Surrogate-model predictions

[ML-r²SCAN+rVV10] tetragonal ZrSiS (001) with a tetragonal WB (001) overlayer: work of separation = 0.96 J/m²
[ML-r²SCAN+rVV10] monoclinic TaSb2 (001) with a cubic ZrB12 (110) overlayer: work of separation = 3.52 J/m²
[ML-r²SCAN+rVV10] Fd-3m LuRh2(110) on Cmc21 Gd3GaO6(110) (remark: this method failed a lab check: work of separation): work of separation = 2.1 J/m²
[ML-r²SCAN+rVV10] tetragonal SnO2 (101) with a rhombohedral CdCl2 (0001) overlayer: work of separation = 0.26 J/m²
[ML-r²SCAN+rVV10] Pt (111) deposited on Sc-terminated ScB2 (11−21) (remark: this method has passed no lab check, and failed one on pairs that react): work of separation = 4.11 J/m²
[ML-r²SCAN+rVV10] Pm-3m NbRh3(110) on Fd-3m SrPd2(100): work of separation = 3.11 J/m²
[ML-r²SCAN+rVV10] fcc Pt (100) with a hexagonal AlB2 (10-11) overlayer: work of separation = 4.57 J/m²
[ML-r²SCAN+rVV10] monoclinic SrBi2O4 (100) with a half-Heusler TmNiSb (100) overlayer: work of separation = 1 J/m²
[ML-r²SCAN+rVV10] trigonal HfS2 (0001) with a zircon-type NbBO4 (100) overlayer: work of separation = 0.27 J/m²
[ML-r²SCAN+rVV10] Fm-3m PbSe(100) on I-42m Cu2CdGeTe4(001): work of separation = 0.51 J/m²
[ML-r²SCAN+rVV10] rhombohedral SrNiF6 (11-20) with a fcc Co (111) overlayer (remark: this method failed a lab check: work of separation): work of separation = 2.11 J/m²
[ML-r²SCAN+rVV10] tetragonal SrHBr (001) with a cubic ZrMo2 (100) overlayer (remark: this method failed a lab check: work of separation): work of separation = 0.67 J/m²
[ML-r²SCAN+rVV10] trigonal BiPO4 (10-10) with a cubic HfRu (110) overlayer (remark: this method failed a lab check: work of separation): work of separation = 2.01 J/m²
[ML-r²SCAN+rVV10] Al (111) deposited on YF3 (111) (remark: this method failed a lab check: a work of adhesion's change between two substrates): work of separation = 0.55 J/m²
[ML-r²SCAN+rVV10] orthorhombic V2B3 (010) with an orthorhombic RuB2 (001) overlayer: work of separation = 5.15 J/m²
[ML-r²SCAN+rVV10] CuZn(110) on RuB2(110) (ruthenium diboride structure) (remark: this method has passed no lab check, and failed one on pairs that react): work of separation = 3 J/m²
[ML-r²SCAN+rVV10] tetragonal Sr2ZnN2 (001) with a tetragonal SmSF (001) overlayer: work of separation = 1.03 J/m²
[ML-r²SCAN+rVV10] cubic SrTiO3 (110) with an orthorhombic Pb2OClF (010) overlayer: work of separation = 0.68 J/m²
[ML-r²SCAN+rVV10] monoclinic YTaO4 (010) with a hexagonal C (0001) overlayer (remark: this method failed a lab check: work of separation): work of separation = 0.31 J/m²
[ML-r²SCAN+rVV10] layered antiperovskite Na4OI2 (001) with a rock-salt TbAs (100) overlayer (remark: this method failed a lab check: work of separation): work of separation = 0.31 J/m²
[ML-r²SCAN+rVV10] antifluorite Rh2P (111) with a TiSi2 (021) (Cmcm) overlayer: work of separation = 2.98 J/m²
[ML-r²SCAN+rVV10] cubic CoSi2 (111) with a monoclinic TaTe2 (20-1) overlayer: work of separation = 0.67 J/m²
[ML-r²SCAN+rVV10] tetragonal SnO2 (100) with a hexagonal V2AlC (10-10) overlayer (remark: this method failed a lab check: work of separation): work of separation = 1.75 J/m²
[ML-r²SCAN+rVV10] Ir (001) deposited on brookite-structured TiO2 (001) (remark: this method failed a lab check: a work of adhesion's change between two substrates): work of separation = 1.41 J/m²